Surrogate-model predictions

1. wurtzite GaN in P63mc, P on Ga's site next to a vacancy of Ga: surrogate hybrid DFT (HSE06) binding energy (positive if they attract) (between neutral defects) 5.27 eV